Surrogate-model predictions

surrogate HSE06 predicts that a complex of substitutional F on the O sublattice and interstitial Cu in Hf0.5Zr0.5O2 in hafnia's polar orthorhombic form, with Hf and Zr in alternate (001) planes has a reaction energy gain for F_O(+1) + Cu_i(+2) → F_O–Cu_i(+3) of -0.28 eV. ML-HSE06 gives F on O's site next to interstitial Ga in β-Ga2O3 in C2/m a binding energy of the neutral pair of 0.32 eV. estimated HSE06 gives a complex of Cl replacing an O atom and Re on the Al site in α-Al2O3 a pair binding energy (Cl_O(+1) + Re_Al(+1) → Cl_O–Re_Al(+2)) of -0.24 eV. surrogate HSE06 gives a complex of the N_i defect and the Cu interstitial at nearest-neighbour separation in monoclinic HfO2 in P21/c a charge-conserving binding energy for Cu_i(+2) + N_i(+2) → Cu_i–N_i(+4) of -0.54 eV. ML-predicted HSE06 predicts that N on C's site next to interstitial Ni in diamond (remark: shallow levels aren't counted) has a +1/0 level relative to the VBM of 2.24 eV. ML-estimated HSE06 gives the Ga-on-Si substitution as a nearest neighbour of N substituting for Ge in SiGe, ordered as zinc blende (the real alloy is random) (remark: shallow levels aren't counted) a position of the 0/-1 level above the VBM of 0.89 eV. ML-predicted HSE06 predicts that the 1NN complex of Lu at a site normally held by Ti with the N interstitial in rutile TiO2 has a binding energy evaluated at mid-gap of 0.24 eV. ML-HSE06 gives a nearest-neighbor pair of a P_C substitution and germanium in place of one carbon atom in 4H-SiC a binding energy, neutral complex from neutral partners of -0.13 eV. ML-HSE06 gives a N atom at an interstitial site beside Sr on the Al site in wurtzite AlN in P63mc a pair binding energy for a Fermi level at the valence band's top of 0.87 eV. ML-predicted HSE06 predicts that an interstitial F atom next to the V_O defect in α-quartz SiO2 has a binding energy (positive if they attract) (v_O(0) + F_i(-1) → v_O–F_i(-1)) of 0.49 eV. estimated r2SCAN gives interstitial Mg atoms in charge state 0 in GaAs (zinc-blende) a rate-limiting migration barrier of 1.25 eV. ML-HSE06 gives fluorine in place of one oxygen atom paired with substitutional tin on the lanthanum sublattice in rhombohedral LaAlO3 in R-3c a defect-pair binding energy for F_O(+1) + Sn_La(-1) → F_O–Sn_La(0) of 0.33 eV. estimated HSE06 gives one Cd atom in place of a host B atom in the first coordination shell of a single As atom replacing B in h-BN a complex binding energy for total charge 0 of 1.23 eV. ML-HSE06 predicts that B on Zr's site next to Cd on Zr's site in monoclinic ZrO2 (remark: shallow levels aren't counted) has a transition level above valence band (+1/0) of 0.81 eV. surrogate HSE06 gives a complex of yttrium in place of one gallium atom and the indium vacancy in crystalline InGaZnO4, with Ga and Zn ordered in rows a binding energy of the complex formed via Y_Ga(0) + v_In(-2) → Y_Ga–v_In(-2) of 0.39 eV. ML-predicted HSE06 gives Cu at an interstitial site as a nearest neighbour of interstitial Na in rutile SnO2 a charge-neutral pair binding energy of -0.1 eV.